Surrogate-model predictions

## CoSn₂(110) [I4/mcm]/ZrO₂(110) [Fm-3m] stack
estimated r2SCAN+rVV10 results
remark: this method failed a lab check: work of separation
work per unit area to separate the interface into two free surfaces: 0.83 J m⁻²

## Pnma Pt3Ge2(100) on P21/c HfO2(10-1)
estimated r2SCAN+rVV10 results
remark: this method failed a lab check: work of separation
work per unit area to separate the interface into two free surfaces: 1.13 J m⁻²

## Cr(110) [Im-3m]/TiTc(100) [Pm-3m] stack
estimated r2SCAN+rVV10 results
work per unit area to separate the interface into two free surfaces: 4.97 J m⁻²

## Ti₆O(0001) [P-31c]/ZnTiO₃(0001) [R-3] stack
estimated r2SCAN+rVV10 results
remark: this method failed a lab check: work of separation
work per unit area to separate the interface into two free surfaces: 3.58 J m⁻²

## CuAu₃(111) [Pm-3m]/NbRh₃(111) [Pm-3m] stack
estimated r2SCAN+rVV10 results
work per unit area to separate the interface into two free surfaces: 3.67 J m⁻²

## LaScO₃(001) [Pnma]/MoS₂(0001) [P6₃/mmc] stack
estimated r2SCAN+rVV10 results
work per unit area to separate the interface into two free surfaces: 0.44 J m⁻²

## AlB₂(10-11) [P6/mmm]/LuMg(110) [Pm-3m] stack
estimated r2SCAN+rVV10 results
work per unit area to separate the interface into two free surfaces: 2.74 J m⁻²

## Cmcm SrSn(010) on R-3 CaSnO3(01-12)
estimated r2SCAN+rVV10 results
remark: this method failed a lab check: work of separation
work per unit area to separate the interface into two free surfaces: 0.93 J m⁻²

## ZrRu(100) [Pm-3m]/Ti₂N(110) [P4₂/mnm] stack
estimated r2SCAN+rVV10 results
work per unit area to separate the interface into two free surfaces: 4.82 J m⁻²

## Rh(110) [Fm-3m]/La₂Zr₂O₇(110) [Fd-3m] stack
estimated r2SCAN+rVV10 results
remark: this method failed a lab check: work of separation
work per unit area to separate the interface into two free surfaces: 1.34 J m⁻²

## MoSi₂(001) [I4/mmm]/Rb₂S₅(001) [P2₁2₁2₁] stack
estimated r2SCAN+rVV10 results
remark: this method failed a lab check: work of separation
work per unit area to separate the interface into two free surfaces: 1.1 J m⁻²

## Fd-3m MgAl2O4(100) on I-42d ZnSnP2(100)
estimated r2SCAN+rVV10 results
work per unit area to separate the interface into two free surfaces: 1.19 J m⁻²

## P42/mnm MnO2(101) on Pmc21 AlInN2(010) [wurtzite (10-10)]
estimated r2SCAN+rVV10 results
work per unit area to separate the interface into two free surfaces: 1.66 J m⁻²

## Fm-3m Rh(111) on Cmc21 Y3GaO6(110)
estimated r2SCAN+rVV10 results
remark: this method failed a lab check: work of separation
work per unit area to separate the interface into two free surfaces: 1.33 J m⁻²

## P63/mmc NbSe2(0001) on Pna21 BiInO3(010)
estimated r2SCAN+rVV10 results
remark: this method failed a lab check: work of separation
work per unit area to separate the interface into two free surfaces: 0.46 J m⁻²

## TaIr₃(100) [Pm-3m]/ZrTe₃(10-1) [P2₁/m] stack
estimated r2SCAN+rVV10 results
work per unit area to separate the interface into two free surfaces: 2.93 J m⁻²